# Values estimated by a neural network for materials that may not exist (not first-principles results)

ML-r2SCAN run on a-Y₂O₃-GeO₂ (molar ratio 88.7:11.3) (remark: a learned potential made the glass) finished: static relative permittivity εr = 17.9
ML-r2SCAN run on Mg3TaSiBi3Ru5 [P-1] finished: formation energy = -0.22 eV/atom
ML-r2SCAN+rVV10 run on rhombohedral ScH₂Br [R3̄m, rhombohedral] finished: estimated bandgap energy = 0.37 eV
ML-PBEsol run on tetragonal Hf₂Te₂O [P4/mmm, tetragonal] finished: bulk elastic modulus = 60 GPa
ML-r2SCAN+rVV10 run on trigonal Mg₂As₂Te₂S₃ [P3̄m1, trigonal] finished: hole effective mass mp* = 0.53 m_0
ML-HSE06 run on a-Si₀.₆₄Ca₀.₃₆O₁.₄₃N₀.₁₄ (remark: a learned potential made the glass) finished: estimated bandgap with tail states = 4.82 eV
ML-r2SCAN+rVV10 run on SrF₂(110)/InF₃(0001) interface (remark: this method failed a lab check) finished: separation work = 0.82 J/m²
ML-r2SCAN run on rhombohedral TiK₂SO₆ [R3, rhombohedral] finished: electron effective mass m* = 3.9 m_0
ML-r2SCAN run on monoclinic Ta₂MgO₅ [C2/m, monoclinic], (3 1 2̄) facet finished: surface energy = 0.98 J/m²
ML-r2SCAN run on hexagonal Ti [P6₃/mmc, hexagonal], single ruthenium impurity atom finished: heat of solution ΔH_sol from the pure element = -0.23 eV
ML-HSE06 + spin-orbit coupling run on junction between In₀.₆₈₇₅Ga₀.₃₁₂₅As and Si, strained to Ge (110) (remark: this method failed a lab check) finished: ΔEc (Si relative to In₀.₆₈₇₅Ga₀.₃₁₂₅As) = 0.07 eV
ML-r2SCAN+rVV10 run on NaLi5Zn3Se3S3 [P31m], neutral S vacancy, S-rich finished: energy of formation = 4.42 eV
ML-r2SCAN run on tetragonal Sn₇In₁₄VBe₁₂Li₃₅ [I4/mmm, tetragonal], (1 0 3) facet finished: electron work function = 3.27 eV
an ML model of a learned potential run on amorphous As34Sb6Te46Se14 finished: density = 5.27 g cm⁻³
ML-r2SCAN+rVV10 with HSE06 band edges run on ScNiSb(100) covered by KF(100) finished: ΔEv (KF relative to ScNiSb) = -6.60 eV
ML-r2SCAN run on fcc Ag, single silicon impurity atom finished: heat of solution ΔH_sol from the pure element = 0.88 eV